{"compound": "Zr4ScMn3AlGa3", "space_group": "Pnma", "method": "ML-r²SCAN", "plasma frequency [eV]": 1.68}